ML estimates for materials that may not exist:

[ML-r²SCAN] tetragonal intermetallic Mg14Al4Cu6Au9 in I4/mmm, No. 139 (remark: probably metallic, and in good metals electrons carry most of the heat): minimum lattice thermal conductivity = 0.732 W/m-K